PbHgO (#129)
functional: ML-r2SCAN+rVV10
bulk resistivity × electron mean free path: 232 ×10⁻¹⁶ Ω m²

Ta3W2Pt (#65)
functional: ML-r²SCAN
bulk resistivity × electron mean free path: 13.0 ×10⁻¹⁶ Ω m²

Sn4BiSb3 (#221)
functional: ML-r2SCAN+rVV10
bulk resistivity × electron mean free path: 9.2 ×10⁻¹⁶ Ω m²

Sc3Ir2Ni (#123)
functional: ML-r²SCAN
bulk resistivity × electron mean free path: 14.7 ×10⁻¹⁶ Ω m²

Ta2NiRh2Ir3 (#115)
functional: ML-r²SCAN
bulk resistivity × electron mean free path: 12.6 ×10⁻¹⁶ Ω m²

LaNi6Sn6 (#71)
functional: ML-r²SCAN
bulk resistivity × electron mean free path: 20.1 ×10⁻¹⁶ Ω m²

ScNiRhGa (#216)
functional: ML-r²SCAN
bulk resistivity × electron mean free path: 9.1 ×10⁻¹⁶ Ω m²

SiSnTe7Pd12 (P4/mmm)
functional: ML-r²SCAN
bulk resistivity × electron mean free path: 20.9 ×10⁻¹⁶ Ω m²